- Ag(100)/ML WSSe (Se side down) contact: ML-r2SCAN+rVV10 rigid work of separation 0.66 J m⁻²